{"formula": "SrRuAgAs", "sg": "P4/nmm", "xc": "ML-DFT (r2SCAN)", "wavelength at the reflectance minimum [nm]": 465}